Estimates for ideal, clean interfaces

Formula  Functional  Remark  Work of separation W_sep [J m⁻²]
R-3 CaMgC2O6(10-14) on R-3c ScBO3(10-14)  ML-estimated r2SCAN+rVV10  -  1.72
I41/amd YSi2(001) on I4/mmm Bi2O2Te(103)  ML-estimated r2SCAN+rVV10  this method failed a lab check: work of separation  1.13
marcasite-type NiSb2(010) on top of tetragonal Zr5Te4(110)  ML-estimated r2SCAN+rVV10  -  1.02
1T-PtTe2(0001) on top of kagome CoSn(0001)  ML-estimated r2SCAN+rVV10  -  1.47